About these data: all values are estimated by a machine-learned model of the named method and are neither calculated nor measured. Some random noise has been added.

The predicted pairing energy (> 0 is attractive) for neutral defects for an oxygen vacancy defect neighboring substitutional arsenic on the scandium site in cubic Sc<sub>2</sub>O<sub>3</sub>, using ML-HSE06 hybrid DFT, is about 1.7 eV.
Within the ML-HSE06 hybrid DFT approximation, the binding energy Eb (isolated defects minus complex) for neutral defects for a Ca–Zr defect pair (Ca_Hf–Zrᵢ) in ordered Hf₀.₅Zr₀.₅O₂ (Pc, ordered arrangement of the alloy atoms) takes the value 6.9 eV.
Our ML-HSE06 hybrid DFT estimate of the binding energy (positive if they attract) (between neutral defects) for a defect pair of a selenium-on-oxygen substitution and a sodium interstitial (Se_O–Naᵢ) in monoclinic zirconia (P2₁/c, No. 14) is 0.4 eV.
What does ML-HSE06 hybrid DFT give for the pair binding energy (energy cost of separating the pair) for neutral pair from neutral constituents of the Ta<sub>Zn</sub>–V<sub>Zn</sub> pair in InGaZnO<sub>4</sub> (P2/m, monoclinic, alloy with ordered site occupancy)? 4.30 eV.
Our ML-HSE06 hybrid DFT estimate of the binding energy (positive if bound) for neutral defects for As on N's site next to interstitial Sc in Si2N2O (Cmc21) is 0.67 eV.
In the case of one S atom in place of a host Mo atom directly beside Bi at a site normally held by Mo in 1L MoTe$_{2}$, the neutral-pair binding energy from ML-HSE06 hybrid DFT is 1.2 eV.
Q: What is the ML-HSE06 hybrid DFT binding energy (positive if they attract) (between neutral defects) for a pair made of substitutional Cr on the Ga site and substitutional Si on the N site in wurtzite gallium nitride? A: about 1.2 eV.
Going by ML-HSE06 hybrid DFT, the complex binding energy (isolated defects minus complex) for neutral defects for the Mg-P pair (Mg<sub>W</sub>–P<sub>W</sub>) in 2H-tungsten diselenide should be about 0.9 eV.
Going by ML-HSE06 hybrid DFT, the binding energy (positive if bound) for neutral pair from neutral constituents for the complex formed by zirconium at the yttrium position and an yttrium vacancy (Zr_Y–V_Y) in cubic yttrium sesquioxide should be 3.8 eV.
ML-HSE06 hybrid DFT puts the binding energy for neutral defects (energy cost of separating the pair) for a Fe_Ga-Re_In pair in ZnGaInO4 (#10, modeled as an ordered alloy) at 0.2 eV.
Here the binding energy (positive if they attract) (between neutral defects) for a defect pair of substitutional arsenic on the tungsten site and substitutional zinc on the tungsten site in 2H-WS2 is given by ML-HSE06 hybrid DFT as 0.7 eV.
Next is a pair made of As substituting for O and Au in an interstitial position in MgO, where ML-HSE06 hybrid DFT puts the association energy for neutral pair from neutral constituents (positive = bound) at 2.4 eV.
